{"formula": "WCu3", "sg": "P63/mmc", "xc": "ML-PBEsol", "magnetization M [μB/atom]": 0.000}
{"formula": "Cd2BiBr", "sg": "Pna21", "xc": "ML-r2SCAN+rVV10 shifted to the HSE06 gap", "refractive index n in the crystallographic c direction at λ = 589 nm": 3.48}